A fitted model's guesses for known or invented materials (not simulated directly)

[ML-r2SCAN] Ta25B6Mo8Pt2W12 (C2): plasma energy = 2.89 eV
[ML-r2SCAN] AgCu9 (C2/m): plasma energy = 8.36 eV
[ML-r2SCAN] In6SnCa5 (Immm): plasma energy = 4.77 eV
[ML-r2SCAN] Al2Ir6B (Fm-3m): plasma energy = 4.63 eV